Estimates, from a fitted model

# ML-estimated bulk modulus [GPa]; ML-estimated temperature of fusion [K]; ML-estimated highest Γ-point phonon frequency [cm^-1]; ML-estimated atomic volume Ω [Å³/atom]; ML-estimated ΔH_f [eV/atom]
Al0.5Ga0.5AsO4 (C2221), 24.4, 1100, 1000, 14.03, -2.0
Mg3Al2Ge3O12, 161, 1900, 910, 9.87, -2.7
GaZn2PN4, 195, 1800, 960, 10.72, -0.69
SrSb2, 32.9, 1200, 170, 31.4, -0.70
Ba0.24Sr1.76Mg2Fe12O22, 153, 1600, 760, 11.54, -2.0
Fe4As3 (Pnma), 99, 1200, 310, 13.85, -0.20
Lu2SrAl2O7, 188, 2100, 780, 11.03, -3.6
Ni15Si4, 207, 1500, 360, 10.77, -0.39
CaTa2.37Nb1.63O11, 159, 1900, 930, 12.87, -3.1
CeTiO4, 190, 2100, 680, 12.29, -3.5
CrVMo2O8, 184, 1600, 810, 10.62, -2.2
Ir0.6633Gd0.0067Se2, 96, 1400, 260, 19.81, -0.40
Na6PrC3O9, 51, 1100, 1400, 12.77, -2.1
In0.96Al0.04P, 70, 1300, 360, 25.2, -0.36
TlScSe2O8, 36.5, 1000, 950, 15.31, -1.5
Fe3PbSe4, 37.5, 1200, 270, 22.1, -0.40